These calculated values have been blurred a little, so none is exact

polar orthorhombic HfO2, Y on Hf's site | approximate HSE06 | 0/-1 thermodynamic level (from VBM) 0.82 eV